Estimates from a network trained on simulations for possibly hypothetical materials (not calculations).

[ML-r2SCAN] Sr2PtP (space group P21/m): intraband plasma energy at the r2SCAN level = 2.34 eV
[ML-r²SCAN, from the Fermi surface] HfTaN2 (space group I41/amd): mean intraband plasma frequency = 8.54 eV
[ML-r²SCAN+rVV10] C12H15BrN4O3 (space group P-1, No. 2): m_h* = 8.8 m_0
[ML-HSE06] Sr2GeN3 (space group P-1), (001) surface, from the bulk band edges: VBM depth below vacuum = 3.22 eV